## amorphous SiO2–Y2O3 (88.9 mol% SiO2, 11.1 mol% Y2O3)
ML-r2SCAN with HSE06's shift results
remark: a learned potential made the glass; this method failed a lab check
real part of the refractive index at 633 nm: 1.576

## amorphous ZrO2–Nb2O5–BaO (72.6 mol% ZrO2, 11.7 mol% Nb2O5, 15.6 mol% BaO)
ML-r2SCAN with HSE06's shift results
remark: a learned potential made the glass; this method failed a lab check
real part of the refractive index at 633 nm: 2.122

## amorphous Y2O3–Ta2O5 (56 mol% Y2O3, 44 mol% Ta2O5)
ML-r2SCAN with HSE06's shift results
remark: a learned potential made the glass; this method failed a lab check
real part of the refractive index at 633 nm: 2.052

## amorphous C20H51N16Si13 (2.577 g/cm3)
ML-r2SCAN with HSE06's shift results
remark: a learned potential made the glass; this method failed a lab check
real part of the refractive index at 633 nm: 2.084

## amorphous SiO2–Li2O–Ga2O3 (78.8 mol% SiO2, 14.5 mol% Li2O, 6.7 mol% Ga2O3)
ML-r2SCAN with HSE06's shift results
remark: a learned potential made the glass; this method failed a lab check
real part of the refractive index at 633 nm: 1.529

## amorphous Si0.72Y0.23Ca0.05O0.65N0.79
ML-r2SCAN with HSE06's shift results
remark: a learned potential made the glass; this method failed a lab check
real part of the refractive index at 633 nm: 1.929

## amorphous Al44Hf24Mg20Ti12 oxide
ML-r2SCAN with HSE06's shift results
remark: a learned potential made the glass; this method failed a lab check
real part of the refractive index at 633 nm: 1.881

## amorphous SnO2-In2O3-ZnO (molar ratio 65:22.7:12.3)
ML-r2SCAN with HSE06's shift results
remark: a learned potential made the glass; this method failed a lab check
real part of the refractive index at 633 nm: 2.101

## amorphous ZnO–La2O3 (96.4 mol% ZnO, 3.6 mol% La2O3)
ML-r2SCAN with HSE06's shift results
remark: a learned potential made the glass; this method failed a lab check
real part of the refractive index at 633 nm: 2.089

## amorphous Al63Y30Sr7 oxynitride with 10% N
ML-r2SCAN with HSE06's shift results
remark: a learned potential made the glass; this method failed a lab check
real part of the refractive index at 633 nm: 1.826

## amorphous TiO2–Ta2O5 (93 mol% TiO2, 7 mol% Ta2O5)
ML-r2SCAN with HSE06's shift results
remark: a learned potential made the glass; this method failed a lab check
real part of the refractive index at 633 nm: 2.401

## amorphous B25C9H38N28 (2.007 g/cm3)
ML-r2SCAN with HSE06's shift results
remark: a learned potential made the glass; this method failed a lab check
real part of the refractive index at 633 nm: 1.946

## a-La-Ba-O-N (cation ratio La:Ba = 74:26, N/(N+O) = 0.16)
ML-r2SCAN with HSE06's shift results
remark: a learned potential made the glass; this method failed a lab check
real part of the refractive index at 633 nm: 2.186

## amorphous Al51Ni35P14 oxide
ML-r2SCAN with HSE06's shift results
remark: a learned potential made the glass; this method failed a lab check
real part of the refractive index at 633 nm: 1.727

## amorphous Si53Li36Al11 oxide
ML-r2SCAN with HSE06's shift results
remark: a learned potential made the glass; this method failed a lab check
real part of the refractive index at 633 nm: 1.526

## amorphous Y60Hf21Ta19 oxide
ML-r2SCAN with HSE06's shift results
remark: a learned potential made the glass; this method failed a lab check
real part of the refractive index at 633 nm: 2.044

## amorphous B2O3–TiO2–SiO2 (25 mol% B2O3, 42.5 mol% TiO2, 32.5 mol% SiO2)
ML-r2SCAN with HSE06's shift results
remark: a learned potential made the glass; this method failed a lab check
real part of the refractive index at 633 nm: 1.747

## amorphous Zr53Al43As4 oxide
ML-r2SCAN with HSE06's shift results
remark: a learned potential made the glass; this method failed a lab check
real part of the refractive index at 633 nm: 1.995

## amorphous SnO2–Al2O3–Ga2O3–In2O3 (54 mol% SnO2, 20.4 mol% Al2O3, 19 mol% Ga2O3, 6.6 mol% In2O3)
ML-r2SCAN with HSE06's shift results
remark: a learned potential made the glass; this method failed a lab check
real part of the refractive index at 633 nm: 1.931

## amorphous SiO2–P2O5 (90.7 mol% SiO2, 9.3 mol% P2O5)
ML-r2SCAN with HSE06's shift results
remark: a learned potential made the glass; this method failed a lab check
real part of the refractive index at 633 nm: 1.476

## amorphous ZrO2–BaO (59 mol% ZrO2, 41 mol% BaO)
ML-r2SCAN with HSE06's shift results
remark: a learned potential made the glass; this method failed a lab check
real part of the refractive index at 633 nm: 1.988

## amorphous SiO2–SnO2–GeO2–CaO (29 mol% SiO2, 27 mol% SnO2, 26 mol% GeO2, 18 mol% CaO)
ML-r2SCAN with HSE06's shift results
remark: a learned potential made the glass; this method failed a lab check
real part of the refractive index at 633 nm: 1.741

## amorphous Si0.62Al0.38O0.74N0.71
ML-r2SCAN with HSE06's shift results
remark: a learned potential made the glass; this method failed a lab check
real part of the refractive index at 633 nm: 1.817

## amorphous H45Si55 (1.983 g/cm3)
ML-r2SCAN with HSE06's shift results
remark: a learned potential made the glass; this method failed a lab check
real part of the refractive index at 633 nm: 3.20

## amorphous Si0.91Mg0.09O0.39N1.01
ML-r2SCAN with HSE06's shift results
remark: a learned potential made the glass; this method failed a lab check
real part of the refractive index at 633 nm: 1.897

## amorphous Nb2O5–HfO2–Bi2O3 (36.4 mol% Nb2O5, 57.1 mol% HfO2, 6.4 mol% Bi2O3)
ML-r2SCAN with HSE06's shift results
remark: a learned potential made the glass; this method failed a lab check
real part of the refractive index at 633 nm: 2.160

## amorphous Ta2O5–HfO2–ZrO2–TiO2 (62.6 mol% Ta2O5, 19.5 mol% HfO2, 13 mol% ZrO2, 4.9 mol% TiO2)
ML-r2SCAN with HSE06's shift results
remark: a learned potential made the glass; this method failed a lab check
real part of the refractive index at 633 nm: 2.115

## amorphous La88Co12 (at.%, 2.424 g/cm3)
ML-r2SCAN with HSE06's shift results
remark: a learned potential made the glass; this method failed a lab check
real part of the refractive index at 633 nm: 2.409

## amorphous Si0.82Ta0.11La0.07O1.01N0.67
ML-r2SCAN with HSE06's shift results
remark: a learned potential made the glass; this method failed a lab check
real part of the refractive index at 633 nm: 1.845

## amorphous TiO2–Ta2O5–ZrO2–Al2O3 (74.7 mol% TiO2, 12.6 mol% Ta2O5, 10.3 mol% ZrO2, 2.3 mol% Al2O3)
ML-r2SCAN with HSE06's shift results
remark: a learned potential made the glass; this method failed a lab check
real part of the refractive index at 633 nm: 2.305

## amorphous TiO2–P2O5–PbO–SiO2 (58.1 mol% TiO2, 16.3 mol% P2O5, 12.8 mol% PbO, 12.8 mol% SiO2)
ML-r2SCAN with HSE06's shift results
remark: a learned potential made the glass; this method failed a lab check
real part of the refractive index at 633 nm: 1.997

## amorphous Si0.42Al0.38W0.2O1.41N0.4
ML-r2SCAN with HSE06's shift results
remark: a learned potential made the glass; this method failed a lab check
real part of the refractive index at 633 nm: 1.808